## Sc6SbSe4 in P6_222
ML-DFT-HSE06 results
estimated bandgap: 0.00 eV

## SrCaHgAs2 in Cmc2_1
ML-DFT-HSE06 results
estimated bandgap: 0.79 eV

## La2BeAl2O7 in P-42_1m
ML-DFT-HSE06 results
estimated bandgap: 6.04 eV

## BPH4 in Pmmn
ML-DFT-HSE06 results
estimated bandgap: 6.10 eV

## WO(P2O7) in P21/c
an ML model of an optimally tuned hybrid with spin-orbit coupling results
estimated bandgap: 5.22 eV

## LiCrV(AsO4)2(OH)2 in P1
ML-DFT-HSE06 results
estimated bandgap: 2.76 eV

## AgPtSe2 in Pmm2
ML-DFT-HSE06 results
estimated bandgap: 0.00 eV

## BaSrH3Br in P-1
ML-DFT-HSE06 results
estimated bandgap: 3.57 eV

## Sc2In2Ga8CuRuRh4 in Pm
ML-DFT-HSE06 results
estimated bandgap: 0.00 eV

## K3TeF in Pmc2_1
ML-DD-RSH-CAM with spin-orbit coupling results
estimated bandgap: 4.09 eV

## CsAsF6 (cesium hexafluoroarsenate) in R-3m
ML-DFT-HSE06 results
estimated bandgap: 8.15 eV

## RhPCl2 in P3m1
ML-DFT-HSE06 results
estimated bandgap: 2.83 eV

## Cs3La(PO4)2 in P2_1/m
ML-DFT-HSE06 results
estimated bandgap: 6.49 eV

## NaCaGeP9 in P-1
ML-DFT-HSE06 results
estimated bandgap: 1.54 eV

## CuNiF4 in P-1
ML-DFT-HSE06 results
estimated bandgap: 4.42 eV

## Ba2HCl2F in P-4m2
ML-DFT-HSE06 results
estimated bandgap: 5.17 eV